Rough figures, taken from calculations and perturbed at random.

Approximate r2SCAN predicts the work per unit area to separate the interface without relaxation for a crystalline HfTaN2 electrode on a-ZrO2 (remark: a learned potential made the glass) to be about 1.8 J m-2.
The approximate r2SCAN work per unit area to separate the interface without relaxation for PbTa on amorphous HfO2 (remark: a learned potential made the glass) is 0.34 J m-2.
Note that the approximate r2SCAN+rVV10 energy per unit area to separate the interface into unrelaxed slabs for the TaC (100)/1L SnS junction (remark: the sheet didn't stay whole) is 0.60 J m-2.
Result for a LuTi electrode on a-Al2O3 (remark: a learned potential made the glass), approximate r2SCAN level, work per unit area to separate the interface without relaxation: about 3.7 J m-2.
For monolayer PtS2 on W(110) (remark: the sheet didn't stay whole), we find the approximate r2SCAN+rVV10 energy per unit area to separate the interface into unrelaxed slabs to be 2.3 J m-2.
Next is the ZrC (100)/1L PtTe2 junction, where approximate r2SCAN+rVV10 puts the energy per unit area to separate the interface into unrelaxed slabs at about 1.12 J m-2.
Method: approximate r2SCAN; property: work per unit area to separate the interface without relaxation; structure: crystalline MgZr on amorphous HfO2 with 2 O/nm² between them (remark: a learned potential made the glass); value: 3.53 J m-2.
For the work per unit area to separate the interface without relaxation of a largely disordered Be3Pt electrode on a-Al2O3 (remark: a learned potential made the glass), approximate r2SCAN yields 2.40 J m-2.
Note that the approximate r2SCAN work per unit area to separate the interface without relaxation for a RuSn electrode on a-SiO2 (remark: a learned potential made the glass) is 0.33 J m-2.
The short answer is that the approximate r2SCAN work per unit area to separate the interface without relaxation for a crystalline MoVN2 electrode on a-Al2O3, with 4.5 O/nm² at the interface (remark: a learned potential made the glass) is 2.82 J m-2.
Evaluating the work per unit area to separate the interface without relaxation for crystalline PdTi on amorphous HfO2 with 2 O/nm² between them (remark: a learned potential made the glass) with approximate r2SCAN gives 3.43 J m-2.
With the approximate r2SCAN functional, the work per unit area to separate the interface without relaxation for crystalline HfTiN2 on amorphous ZrO2 with 4.5 O/nm² between them (remark: a learned potential made the glass) works out to 5.55 J m-2.
For the work per unit area to separate the interface without relaxation of a crystalline MoZrC2 electrode on a-ZrO2, with 4.5 O/nm² at the interface (remark: a learned potential made the glass), approximate r2SCAN yields about 4.08 J m-2.
With approximate r2SCAN, the work per unit area to separate the interface without relaxation for an OsRu electrode on a-Al2O3 (remark: a learned potential made the glass) is 1.9 J m-2.
The entry for the TiN (100)/1L ZrSe3 junction (remark: the sheet didn't stay whole) records the approximate r2SCAN+rVV10 energy per unit area to separate the interface into unrelaxed slabs as about 1.97 J m-2.
For the TaC (100)/1L SnS junction (remark: the sheet didn't stay whole), the energy per unit area to separate the interface into unrelaxed slabs expected from approximate r2SCAN+rVV10 is 0.73 J m-2.
For the work per unit area to separate the interface without relaxation for a crystalline AlRu electrode on a-HfO2, with 7 O/nm² at the interface (remark: a learned potential made the glass), the approximate r2SCAN value is 2.93 J m-2.
